Rough figures, taken from calculations and perturbed at random

Within approximate HSE06, C on Si's site next to Mg on Si's site in 4H-SiC [P63mc] is found to have a charge-state transition level (0/+1) referenced to the VBM of 0.33 eV. Within approximate HSE06, a H interstitial paired with Hf incorporated on the Al sublattice (Hᵢ–Hf_Al) in theta-alumina is found to have a charge-state transition level (0/+2) referenced to the VBM of 3.51 eV.